Estimates, from a fitted model

Columns: ML-estimated volume per atom [Å^3]; ML-estimated incompressibility [gigapascals]; ML-estimated energy of formation [eV/at.]; ML-estimated thermal conductivity [W/(cm K)]
SrCeCO$_5$ is 13.6 81 -2.89 0.026
NdCO3F is 12.0 105 -2.96 0.021
Li$_{1.96}$Na$_{0.04}$O$_2$ [P6$_3$/mmc] is 8.5 65 -1.66 0.038
CaGaAlSe$_{3.6}$Te$_{0.4}$ is 26 37.3 -1.25 0.009
Ba2MnONi6N6 is 13.3 112 -0.45 0.034
BaNd$_2$RuO$_6$ is 14.4 127 -2.87 0.018
Cs$_4$La$_2$Zn$_6$Se$_8$O$_{27}$ is 17.6 32.2 -1.70 0.010
BrC$_{10}$InNi$_2$O$_{10}$ [P$\bar{1}$] is 17.5 21.6 -0.72 0.035
Ba$_3$Mg$_4$B$_3$O$_9$F$_5$ is 12.4 85 -3.38 0.027
Be13Sb10 is 18.0 66 -0.03 0.09
Re$_2$GeO$_8$ is 14.8 41.8 -1.61 0.058
LiTiCu$_4$ is 12.9 111 -0.07 0.29
KBr0.6Cl0.4 is 34 16.7 -2.13 0.030
Hg$_3$Br$_2$O$_2$ [I2$_1$3] is 22 45.4 -0.55 0.0064
Si6Fe2H13ON7F5 is 11.4 25.2 -1.19 0.030
ZrHfAs is 19.4 132 -1.05 0.15
HfH (hafnium monohydride) is 12.2 125 -0.45 0.32
EuIr$_{1.9}$Rh$_{0.1}$As$_2$ is 19.3 112 -0.77 0.032
Cd4P3Si3N3O13 is 12.2 95 -2.09 0.026
HoVGe$_2$ [Immm] is 18.0 113 -0.65 0.030
LiIn6H6 is 16.9 31.2 0.05 0.057
Zr$_4$Pt$_2$P [Fd$\bar{3}$m] is 18.4 172 -1.16 0.027
NdP$_2$Au$_4$ is 18.7 104 -0.51 0.12
Li$_2$SmO$_3$ is 11.5 95 -2.80 0.029